Surrogate-model predictions

compound	functional	ideal work of separation (W_sep) [J/m^2]
I4/mmm MoSi2(001) on Pm-3n Mo3Ga(110)	surrogate r²SCAN+rVV10	4.92
P6/mmm TiB2(10-11) on Im-3m Ir3Ge7(100)	surrogate r²SCAN+rVV10	2.66
hexagonal ThNi2(10-10) on top of hexagonal Ti5Si3(10-10)	surrogate r²SCAN+rVV10	4.69
trigonal CuScS2(11-20) on top of orthorhombic Cs2P3(111)	surrogate r²SCAN+rVV10	0.54
monoclinic TaAs2(10-1) on top of orthorhombic TiB(210)	surrogate r²SCAN+rVV10	2.33
cubic Fe(100) on top of tetragonal Pd4S(100)	surrogate r²SCAN+rVV10	3.3
tetragonal AgAlTe2(110) on top of cubic TaRuSb(110)	surrogate r²SCAN+rVV10	1.86
I41md NbAs(101) on P42/mnm CrO2(100)	surrogate r²SCAN+rVV10	1.85